Estimated by a model fitted to DFT

ML-estimated HSE gives As on O's site next to N on O's site in alpha-quartz SiO2 [P3221] a binding energy (positive if they attract) (As_O(-1) + N_O(-1) → As_O–N_O(-2)) of -0.59 eV.
ML-predicted r²SCAN gives interstitial Hf (Hf_i) diffusion in ZnSe (+2 charge state) a migration barrier of 1.39 eV.